Surrogate-model predictions

crystal & theory & interfacial work of separation [J/m2] \\
\hline
monoclinic TiO(20-1) on top of tetragonal PaAs2(001) & estimated r²SCAN+rVV10 & 1.73 \\